ML estimates for materials that may not exist:

We ran ML-r2SCAN+rVV10 on ordered LaSb0.8P0.2 (P63/mmc, no. 194) and found that its formation energy is -1.5 eV per atom. When Cd1 Ge1 Mg1 O4 (Imma, no. 74) is calculated with ML-HSE06, the predicted energy band gap is 3.4 eV. We ran ML-r2SCAN on Au1 Er16 H48 Pd7 (I-4, no. 82) (remark: 4f levels left out) and found that its predicted energy band gap is 0.0 eV. When the interface of GaAs0.5625Sb0.4375 with In0.3125Al0.6875As0.375Sb0.625 on InAs(110) is calculated with ML-HSE06 + SOC (remark: this method failed a lab check), the CBO (In0.3125Al0.6875As0.375Sb0.625 relative to GaAs0.5625Sb0.4375) is 0.9 eV. When Al1 Bi1 Ge1 Sc4 Se11 (P1, no. 1) (T/K = 300) is calculated with ML-r2SCAN+rVV10, the lattice thermal conductivity κ_pure of isotopically pure material is 1.5 W/m·K. We ran ML-r2SCAN on the (001) Ag1 Ca3 Cu7 Ga4 surface (I4mm, no. 107) and found that its electron work function is 3.1 eV. When ordered Si0.5Sn0.5Se (R-3m, no. 166) is calculated with ML-r2SCAN+rVV10, the K0 is 60 GPa. When BaPbTi2O6 (R3m) is calculated with ML-HSE06, the clamped-ion dielectric permittivity ε(∞) is 5.7. We ran an ML model of the study of adsorption in HSE06+D4 (starting from r2SCAN's structures) on the (114) Fe9 Ge1 Mo1 Rh6 Ru1 surface (I-4m2, no. 119) and found that its sulfur adsorption energy E_ads at the HSE06-D4 level is -2.6 eV. We ran ML-r2SCAN on the Sc–W exchange defect in Re3 Sc2 W1 (P63/mmc, no. 194) (charge: 0) and found that its formation energy of a close antisite pair is 1.4 eV. We ran ML-r2SCAN on Mg2 Sn4 Ta3 (Fm-3m, no. 225) and found that its electron-phonon resistivity at 300 K is 100 micro-ohm cm. We ran ML-r2SCAN on Ba2V2O7 (C2/m) and found that its low-frequency dielectric constant is 9. We ran ML-r2SCAN on Cu2 I7 (I4/mmm, no. 139) and found that its plasma frequency ωp is 3.3 eV. We ran ML-r2SCAN+rVV10 on As1 F6 I2 (C2/m, no. 12) and found that its conduction-band effective mass is 5 m_e. We ran ML-HSE06 + SOC on the interface of In0.5625Al0.4375As0.6875Sb0.3125 with InAs0.5P0.5 on InAs(110) (remark: this method failed a lab check) and found that its VBO (In0.5625Al0.4375As0.6875Sb0.3125 relative to InAs0.5P0.5) is 0.2 eV. We ran ML-r2SCAN on the neutral V(S) defect in Co1 S3 Zr1 (Pnma, no. 62) (S-rich regime) and found that its formation enthalpy is 2.4 eV. When F-43m BN(110) on P42/nmc ZrO2(001) is calculated with ML-r2SCAN+rVV10 (remark: this method failed a lab check), the work of interfacial separation is 2.0 J/m2. We ran ML-r2SCAN+rVV10 on zinc-blende BN(110)/Si(110), lattice match 2 (remark: this method failed a lab check) and found that its work of interfacial separation is 1.3 J/m2. We ran ML-r2SCAN+rVV10 on monolayer Bi2Te3 on Sc(0001) and found that its unrelaxed work of separation W_sep is 3.7 J/m2. We ran ML-r2SCAN on TiCo6Ge6 (P6/mmm) and found that its plasma frequency ωp is 3.0 eV. When the (001) B2 Ba1 Ir2 surface (I4/mmm, no. 139) is calculated with ML-RPBE, the RPBE adsorption energy of O is -1.0 eV. We ran ML-r2SCAN+rVV10 on a film of Fe(110) on W2B(101) (CuAl2 type) (remark: this method failed a lab check) and found that its work of separation (WoS) is 5.0 J/m2. We ran an ML model of a dielectric-dependent hybrid + SOC on the interface of NaSbO3 with Sr0.5Ca0.5TiO3 on AgNbO3(001) (remark: this method failed a lab check) and found that its VBO (NaSbO3 relative to Sr0.5Ca0.5TiO3) is -1.0 eV. When Ge3 S1 (P63/mmc, no. 194) is calculated with ML-r2SCAN, the K0 is 54 GPa.